# Machine-learning estimates (not first-principles results)

C4H8AgNCu4S2 (#14) | ML-r2SCAN + spin-orbit coupling | VB spin-splitting coefficient α 0.0000 eV Å
CHLiO2 (#15) | ML-r2SCAN + spin-orbit coupling | VB spin-splitting coefficient α 0.0000 eV Å